Compound & Symmetry & Case & Functional & Remark & Formation energy with the Fermi level at midgap [eV] \\
\hline
Ba₂SeS₆ & P1̄, No. 2 & phosphorus-on-sulfur substitution (P_S), at the defect's most favorable μ limit & ML-r²SCAN with HSE06 band edges & further charges may be stable & 2.50 \\
YScSe₃ & C2, No. 5 & selenium-on-scandium antisite (Se_Sc), at the defect's most favorable μ limit & ML-r²SCAN with HSE06 band edges & further charges may be stable & 1.65 \\